Approximate values: calculated results with some random noise added.

Applied to the interface of GaAs on Ge(001), approximate DFT-HSE06 gives the valence band offset (GaAs less Ge) as -0.86 eV.
Within the approximate r²SCAN with HSE06 band edges approximation, the electron barrier for the Mg3La/AlGaN2(0001) interface (remark: this method failed its lab check) takes the value 1.0 eV.
As for a defect pair of substitutional tellurium and substitutional bismuth in diamond cubic Si, the metastable transition level below conduction band (+3/+2) with approximate DFT-HSE06 comes out at 0.99 eV.
The approximate r²SCAN (Ansatz, unrelaxed, k points: 4) number for the segregation energy from the bulk of As for Si in the film (site 8, with 6 Ti and 2 Si as neighbours) at a contact of amorphous Ti0.62Si0.38 on Si, sample 1 is -0.54 eV.
